A fitted model's guesses:

* Cd2Hf3O8 (C2/m, no. 12): ML-r2SCANh low-frequency dielectric constant 16